Estimated by a model fitted to DFT

At the ML-predicted r²SCAN+rVV10 level, α-Ti₃AlC₂(0001)/fcc Rh(111) shows a work of separation per unit area of 5.91 J m-2.

According to ML-predicted r²SCAN+rVV10, tetragonal CoGa₃(100)/cubic YIr₂(111) has a work of separation per unit area of 3.88 J m-2.

At the ML-predicted r²SCAN+rVV10 level, rutile RuO₂(100)/ZrSi2-type HfGe₂(021) shows a work of separation per unit area of 2.51 J m-2.

At the ML-predicted r²SCAN+rVV10 level, R-3m B(01-12) on R3m InSe(0001) shows a work of separation per unit area of 1.81 J m-2.

At the ML-predicted r²SCAN+rVV10 level, tetragonal Mo₂B(101)/tetragonal ZrH₂(101) shows a work of separation per unit area of 3.34 J m-2.

At the ML-predicted r²SCAN+rVV10 level, cubic V₃Sb(110)/orthorhombic Co₂Si(100) shows a work of separation per unit area of 6.01 J m-2.

At the ML-predicted r²SCAN+rVV10 level, NiAl(110) on Ta2C(0001) (anti-CdI2 structure) (remark: this method has passed no lab check, and failed one on pairs that react) shows an interface separation energy of 4.5 J m-2.

According to ML-predicted r²SCAN+rVV10, La(001) on GeO2(101) (rutile structure) (remark: this method failed a lab check: a work of adhesion's change between two substrates) has an interface separation energy of 3.83 J m-2.

According to ML-predicted r²SCAN+rVV10, marcasite-type CuSe₂(010)/L12 CuAu₃(111) has a work of separation per unit area of 1.11 J m-2.

At the ML-predicted r²SCAN+rVV10 level, hexagonal CrSb(101̄0)/hexagonal Ho(101̄0) shows a work of separation per unit area of 2.46 J m-2.

According to ML-predicted r²SCAN+rVV10, cubic CoAl(100)/monoclinic ZnAs₂(100) (remark: this method failed a lab check: work of separation) has a work of separation per unit area of 3.13 J m-2.

At the ML-predicted r²SCAN+rVV10 level, cubic CoSi₂(110)/orthorhombic SrBi₂Ta₂O₉(100) (remark: this method failed a lab check: work of separation) shows a work of separation per unit area of 1.97 J m-2.

According to ML-predicted r²SCAN+rVV10, marcasite-type CuSe₂(001)/cubic YZn(100) has a work of separation per unit area of 4.53 J m-2.

According to ML-predicted r²SCAN+rVV10, monoclinic Pt₆Si₅(001)/hexagonal Re(101̄0) has a work of separation per unit area of 4.61 J m-2.

According to ML-predicted r²SCAN+rVV10, cubic TiN(100)/rocksaline MgMoN₂(101̄2) (remark: this method failed a lab check: work of separation) has a work of separation per unit area of 2.31 J m-2.

At the ML-predicted r²SCAN+rVV10 level, cubic TiW(100) [bcc (100)]/tetragonal ZrSiS(001) shows a work of separation per unit area of 2.27 J m-2.

At the ML-predicted r²SCAN+rVV10 level, P-3m1 SiTe2(10-10) on Pnnm RuSb2(010) (remark: this method failed a lab check: work of separation) shows a work of separation per unit area of 0.88 J m-2.

According to ML-predicted r²SCAN+rVV10, P63/mmc TiSe(10-10) on Pnma TiB(101) has a work of separation per unit area of 2.41 J m-2.

At the ML-predicted r²SCAN+rVV10 level, hexagonal Ti(101̄0)/bcc Mo(110) shows a work of separation per unit area of 5.57 J m-2.

At the ML-predicted r²SCAN+rVV10 level, monoclinic Pd₇Se₂(001)/L12 VIr₃(100) shows a work of separation per unit area of 4.24 J m-2.

According to ML-predicted r²SCAN+rVV10, hexagonal Ti(0001)/orthorhombic SrH₂(011) (remark: this method failed a lab check: work of separation) has a work of separation per unit area of 2 J m-2.

At the ML-predicted r²SCAN+rVV10 level, a Pt(001) coating on YF₃(010) (remark: this method failed a lab check: a work of adhesion's change between two substrates) shows an interface separation energy of 0.45 J m-2.

At the ML-predicted r²SCAN+rVV10 level, cubic Rb₂PtCl₆(111)/hexagonal InN(0001)A shows a work of separation per unit area of 0.84 J m-2.

According to ML-predicted r²SCAN+rVV10, orthorhombic PtSi(011)/defect chalcopyrite ZnAl₂Se₄(100) (remark: this method failed a lab check: work of separation) has a work of separation per unit area of 0.71 J m-2.

According to ML-predicted r²SCAN+rVV10, cubic YPd₃(111)/tetragonal ScPO₄(100) (remark: this method failed a lab check: work of separation) has a work of separation per unit area of 0.96 J m-2.

According to ML-predicted r²SCAN+rVV10, Pm-3m NdCd(110) on I-42d CuGaS2(110) (remark: this method failed a lab check: work of separation) has a work of separation per unit area of 1.92 J m-2.

According to ML-predicted r²SCAN+rVV10, R-3c LaCuO3(11-20) on P63mc ZnO(11-20) (remark: this method failed a lab check: work of separation) has a work of separation per unit area of 1.38 J m-2.

At the ML-predicted r²SCAN+rVV10 level, P63/m Ba4Ta2O9(0001) on Pm-3m CsBr(110) shows a work of separation per unit area of 0.6 J m-2.

At the ML-predicted r²SCAN+rVV10 level, orthorhombic PtSi(101)/TiSi₂(001) [Fddd] shows a work of separation per unit area of 3.22 J m-2.

According to ML-predicted r²SCAN+rVV10, Pnma PtSi(011) on I4/mmm HfH2(101) has a work of separation per unit area of 2.52 J m-2.

According to ML-predicted r²SCAN+rVV10, Fm-3m Co(100) on P-3m1 Co2AlSi2(11-20) has a work of separation per unit area of 3.86 J m-2.

According to ML-predicted r²SCAN+rVV10, CsCl-type SmRh(100)/perovskite Ti₃AlN(111) has a work of separation per unit area of 4.3 J m-2.